Properties predicted by machine learning for known or invented materials (not first-principles results):

GaP/AlP0.8125Sb0.1875 on Al0.125Ga0.875P(001) | ML-HSE06+SOC | estimated band gap of GaP: 2.2 eV
Si0.25Ge0.71875Sn0.03125–In0.1875Al0.5625Ga0.25As heterointerface, (110) orientation, at the in-plane lattice constant of Ge | ML-HSE06+SOC | estimated band gap of Si0.25Ge0.71875Sn0.03125: 0.8 eV
AlGaP (81.25% Al)–In0.75Ga0.25As0.375P0.625 heterointerface, (110) orientation, at the in-plane lattice constant of In0.5Ga0.5As | ML-HSE06+SOC | estimated band gap of Al0.8125Ga0.1875P: 1.4 eV
AlSb–InGaSb (31.25% In) heterointerface, (001) orientation, at the in-plane lattice constant of In0.875Ga0.125Sb | ML-HSE06+SOC | estimated band gap of AlSb: 0.9 eV